# Properties predicted by machine learning

According to ML-r2SCAN meta-GGA, the Ba2Mg2P2O(001) surface (I4/mmm) (from the bulk band edges) has an ionization potential (IP) of 2.12 eV.